Machine-learning estimates, not calculations

{"compound": "wurtzite gallium nitride", "system": "lithium-nitrogen pair (Li_Ga–N_Ga)", "method": "estimated hybrid DFT (HSE06)", "binding energy for E_F at midgap (positive if bound) [eV]": 1.85}